Estimated by a model fitted to DFT

formula, method, remark, work of separation (WoS) [J m-2]
PbS(110) on Rh2S3(010), ML-predicted r2SCAN+rVV10, -, 0.77
Th(110) on ZnSnF6(11-20), ML-predicted r2SCAN+rVV10, this method failed a lab check: work of separation, 3.64
monoclinic Al2O3(100) on tetragonal PbTiO3(100), ML-predicted r2SCAN+rVV10, -, 1.95
Pt(110) on CdSnAs2(110), ML-predicted r2SCAN+rVV10, this method failed a lab check: work of separation, 2.99
SrAgP(0001) on Ca2PI(0001), ML-predicted r2SCAN+rVV10, -, 1.29
SrTl(110) on tetragonal BaTiO3(110), ML-predicted r2SCAN+rVV10, this method failed a lab check: work of separation, 1.68
Cmcm ZrSi(010) on F-43m GaAs(100), ML-predicted r2SCAN+rVV10, this method failed a lab check: work of separation, 1.8
PbSe(110) on ZnGa2O4(110), ML-predicted r2SCAN+rVV10, -, 0.86